All results below come from a machine-learned surrogate that estimates what the named method would give; none is a calculation or measurement. Some random noise has been added.

The entry for Ta-ended ε-Fe2N-type Ta2N(0001) coated with In(101), with F at an areal density of 9.1 nm^-2 at the boundary (remark: this method has passed no lab check, and failed one on pairs that react) records the estimated r2SCAN+rVV10 interfacial work of separation as 0.9 J/m2.
According to estimated r2SCAN, the bulk-to-interface transfer energy (dopant energy at the best interface site minus that in the semiconductor) for In at a site normally held by Si placed at the amorphous Dy2O3-on-SiGe(001) interface (remark: an idealized interface; a learned potential made the glass) equals 0.0 eV.
For the total binding energy (fully separated minus clustered, neutral charge states throughout) for a dopant-vacancy complex of composition Se3ZnV in germanium, the estimated HSE06 value is 7.5 eV.
Estimated bulk-to-interface segregation energy for Be at a site normally held by Si at the interface that SiGe(110) forms with VPt (remark: an idealized interface) (estimated r2SCAN): -1.3 eV.
Entry for the 1NN complex of one Ni atom in place of a host Te atom with one Ru atom in place of a host Te atom in monolayer MoTe2: estimated HSE06 pair binding energy (energy of the isolated neutral defects minus that of the neutral pair) = 1.0 eV.
With exchange and correlation described by estimated HSE06, the binding energy (energy released when two neutral defects form a neutral pair) for the nearest-neighbour configuration of substitutional Sc on the Si site and Be occupying one Si site in Si is 1.7 eV.
We report the estimated HSE06 defect-pair binding energy (all species neutral, positive for attraction) for substitutional H on the Si site adjacent to an extra Pt atom between lattice sites in SiGe (F-43m) as about 2.6 eV.
Our estimated HSE06 estimate of the association energy (energy released on pairing, with all species neutral) for a single vanadium atom replacing Ge with the Be_Si substitutional defect as its nearest neighbour in SiGe (F-43m) is 1.5 eV.
Modelling Lu3Si5 on Ge(111) with the Fe interstitial at the interface (remark: an idealized interface) with estimated r2SCAN, one finds that the interface segregation energy (lowest-energy interface site minus semiconductor bulk site) is -2.5 eV.
Estimated HSE06 defect-pair binding energy for In at a site normally held by Si in the first coordination shell of one Te atom in place of a host C atom in SiC (F-43m) (remark: all defects neutral): 2.2 eV.
With the estimated HSE06 functional, the neutral binding energy (referenced to the two isolated neutral defects, positive if pairing is favoured) for Se substituting for Ge paired with one Ru atom in place of a host Ge atom at nearest-neighbour distance in SiGe (F-43m) works out to 1.61 eV.
In the estimated HSE06 description of interstitial Au paired with an extra Ag atom between lattice sites at nearest-neighbour distance in θ-Al2O3, the binding energy (drop in energy from two distant neutral defects to one neutral pair) is 2.71 eV.
The best-site segregation energy for the Ta2Ni (relaxed from COD 1524530)/Si(001) heterointerface hosting the vanadium interstitial (remark: an idealized interface), according to estimated r2SCAN, is about -1.76 eV.
The estimated HSE06 number for the neutral-state binding energy of the nearest-neighbour configuration of an interstitial Hf atom and a substitutional Li atom in germanium is 2.77 eV.
If you need the solute segregation energy (energy with the dopant at its preferred interface site less that with it in the semiconductor) for amorphous Al0.6Hf0.4O1.7 on SiGe(001) with a single Na interstitial at the interface (remark: an idealized interface; a learned potential made the glass), estimated r2SCAN gives -2.73 eV.
